# Learned estimates of DFT results (not calculations)

With ML-r2SCAN, we obtain for KNa2Sc(PO4)2 (P-3m1) (remark: without LO-TO splitting) a highest-frequency Γ mode without LO–TO splitting of 1184 cm^-1. Calculations on trigonal SnSe2(0001) covered by hexagonal Zr(10-10) with ML-r2SCAN+rVV10 (remark: this method failed a lab check) yield an interface separation energy of 3.77 J m⁻². Calculations on a Bi vacancy in Bi2TeS2 (R-3m, No. 166) (at the allowed chemical potentials that minimize its formation energy) with ML-r2SCAN+rVV10 with HSE06 band edges (remark: further charges may be stable) yield an E_form (EF at midgap) of 1.31 eV. With ML-r2SCAN+rVV10 with HSE06 band edges, we obtain for rhombohedral MoS2(0001) with a tetragonal CuInS2(101) overlayer a valence-band edge of CuInS2 above that of MoS2 of -0.04 eV. Calculations on MgLaCsSe3 (Cmcm, No. 63) with ML-r2SCAN+rVV10 yield a me* of 0.74 m₀. Calculations on NiUSb2 (P4/nmm, No. 129) with ML-r2SCAN yield an estimated electronic band gap of 0.00 eV. Calculations on Hf4NbN2 (Cmcm) with ML-r2SCAN yield an electrical resistivity at 300 K of 45.8 uOhm cm. Calculations on two-layer TaNiTe2 with ML-r2SCAN+rVV10 (remark: this method failed a lab check) yield a separation work of 0.372 J m⁻². Calculations on amorphous Mo52W33Y15 with ML-r2SCAN (remark: a learned potential made the glass) yield a density (d) of 11.31 g/cm^3. Calculations on O on Te's site in ZnAlSbTe (R3m) (in the growth that favours it most) with ML-r2SCAN+rVV10 with HSE06 band edges (remark: further charges may be stable) yield an E_form (EF at midgap) of 2.88 eV. Calculations on La5C4Pb (C2/m) with ML-r2SCAN+rVV10 yield a rigidity modulus of 25.7 GPa. With ML-r2SCAN+U+rVV10, we obtain for Rh15FeO24 (R3, No. 146) (remark: without LO-TO splitting) a highest-frequency Γ mode without LO–TO splitting of 648 cm^-1. With ML-r2SCAN, we obtain for Sr4As4Pd3Rh9 (Cmce, No. 64) an intraband plasma frequency of 2.44 eV. With ML-r2SCAN+U, we obtain for OsCuLi2O6 (I4/mmm, No. 139) a bulk elastic modulus of 91 GPa. With ML-r2SCAN, we obtain for the (221) MoIn surface (Pm-3m, No. 221) a WF of 4.25 eV. Calculations on Pm2SiO4Se (Pbcm, No. 57) with ML-r2SCAN yield a hole mass of 0.95 m₀.